Estimated by a model fitted to DFT

Task: estimate the surrogate HSE06 result for the N_O-Fe_i pair in monoclinic HfO2.
Answer: pair binding energy at total charge 0 0.58 eV

Task: estimate the ML-estimated HSE06 result for a P atom occupying an In site beside an Al atom occupying an In site in zinc-blende InP.
Answer: binding energy (positive if they attract) (between neutral defects) 0.11 eV